Estimated by a model fitted to DFT

According to ML-predicted r2SCAN+rVV10, P42/mnm IrO2(100) on Immm V3B4(001) has a work of separation (WoS) of 5.3 J/m^2.

At the ML-predicted r2SCAN+rVV10 level, SrMg(110) (Pm-3m) grown on ZrSiS(001) (P4/nmm) shows a work of separation (WoS) of 1.18 J/m^2.

According to ML-predicted r2SCAN+rVV10, Rh(111) (Fm-3m) grown on BaS(100) (Fm-3m) (remark: this method failed a lab check: work of separation) has a work of separation (WoS) of 1.38 J/m^2.

According to ML-predicted r2SCAN+rVV10, a film of Au(001) on TiSi(210) (remark: this method has passed no lab check, and failed one on pairs that react) has an interfacial cleavage energy of 2.48 J/m^2.